Machine-learning estimates for materials that may not exist (not simulated directly)

ML-r2SCAN+rVV10 gives hafnium silicon zirconium oxynitride glass (Hf₀.₇₇Si₀.₁₆Zr₀.₀₇O₁.₆₆N₀.₂₂₆) (remark: a learned potential made the glass) an E_form of -3.34 eV per atom.
ML-r2SCAN+rVV10 with HSE06 band edges predicts that a film of trigonal TiSe₂(0001) on antifluorite Na₂Te(110) (remark: this method failed a lab check) has an n-type Schottky barrier of 2.29 eV.